{"formula": "TiNbGa2", "sg": "P-1", "xc": "ML-r2SCAN", "Re ε_r at 633 nm wavelength": 3}
{"formula": "CaYMn2O5", "sg": "P4/nmm", "xc": "ML-r²SCAN+U", "Ranganathan–Ostoja-Starzewski anisotropy index": 1.6}
{"formula": "MnIn2", "sg": "I41/amd", "xc": "ML-r2SCAN", "J_s [T]": 0.00}
{"formula": "C14H30N8O4Pt", "sg": "P-1", "xc": "ML-r²SCAN+rVV10", "bulk modulus [GPa]": 14}
{"formula": "ordered Mg0.875Zn0.125O", "sg": "P4/mmm", "xc": "ML-r²SCAN+U", "bulk modulus [GPa]": 171}
{"formula": "Mn2AlGa6Ag", "sg": "P4/nmm", "xc": "ML-r2SCAN", "crystal density [g cm⁻³]": 6.7}
{"formula": "Hf6Co5Ru", "sg": "Immm", "xc": "ML-r2SCAN", "L* value": 73}
{"formula": "Rb5TaO5", "sg": "C2/m", "case": "V(O) center, in the growth that favours it most", "xc": "ML-r²SCAN with HSE06 band edges", "remark": "further charges may be stable", "energy of formation for net charge +2 with the electron chemical potential at the VBM [eV]": -3.8}